Neural-network predictions for materials that may not exist (not calculations):

Calculations on the Ba0.5Ca0.5Hf0.25Sn0.75O3/PbZrO3 interface, coherently strained to (001)-oriented PbZr0.25Hf0.75O3 with an ML model of a dielectric-dependent hybrid with spin–orbit coupling (remark: this method failed a lab check) yield an electron barrier from the first layer into the second of 0.10 eV.

With ML-r2SCAN, we obtain for PtGe2 on N-terminated diamond(100) an interface energy of 3.65 J/m².

With ML-r2SCAN, we obtain for PtZn4Sc5Na [#47] an estimated band gap of 0.00 eV.

With ML-r²SCAN+rVV10, quasi-harmonic to first order, we obtain for Au13Bi15Ga3Mg3K [#12] a mean linear thermal expansion at 300 K by r2SCAN of 15.6 10⁻⁶/K.

Calculations on Al3Be on an a-HfSiO4 substrate, interfacial oxygen 2 nm⁻² with ML-r2SCAN (remark: a learned potential made the glass) yield a unrelaxed work of separation of 1.69 J/m².

Calculations on amorphous Mg77Hf17Ni6 oxide with ML-r²SCAN+rVV10 (remark: a learned potential made the glass) yield a Young's modulus of 132 GPa.

With an ML model of a dielectric-dependent hybrid with spin–orbit coupling, we obtain for β-Al1.25Ga0.75O3/β-Ga2O3 on β-Al0.5In0.5GaO3(010) (remark: this method failed a lab check) an electron barrier from the first layer into the second of -1.20 eV.

Calculations on Sr2AlSbO5 [P-1] with ML-r2SCAN yield a bulk modulus of 65 GPa.

With ML-r²SCAN with HSE06 band edges, we obtain for Cr_Mg in magnesium heptaboride [#74] (remark: further charges may be stable) a transition level above valence band (0/-1) of 2.16 eV.

With ML-r²SCAN+rVV10, we obtain for C12H17NS [P1] an energy of formation of -0.07 eV per atom.

Calculations on monolayer GeS in contact with RuO2(110) with ML-r²SCAN+rVV10 with HSE06 band edges (remark: this method failed a lab check) yield an electron barrier of 1.50 eV.

With ML-r2SCAN, we obtain for Ta3Ag on an a-SiO2 substrate (remark: a learned potential made the glass) a unrelaxed work of separation of 1.09 J/m².